Estimates, from a fitted model

ML-estimated band gap [eV]
Si₀.₀₈₄Ge₀.₈₉₁Sn₀.₀₂Sb₀.₀₀₅ | 0.67
Ia3̄ Al₀.₀₀₉Cd₂.₇₃In₀.₁₇₁N₂ | 0.80
C6 Er3 N11 | 3.98
Cs2K0.05Tl0.95MoF6 | 3.59
Rb2TlO2 | 1.86
Co0.6Fe0.4Al2O4 | 3.25
K2VS11Cl3 | 1.71
InP2BiO8 | 3.69
Na₀.₅₁Li₀.₄₉I | 5.65
Bi2 Li2 S6 Si1 | 1.72
Ba0.1Eu0.9SnHgS4 | 2.13
V0.96Ca0.04Mg2BiO6 | 2.94
In1 N3 Sr3 | 1.22
TlCdI₃ (thallium cadmium triiodide) | 2.71
Ge0.1991Sn0.7965Te | 0.32
LaSe0.1S1.9 | 2.36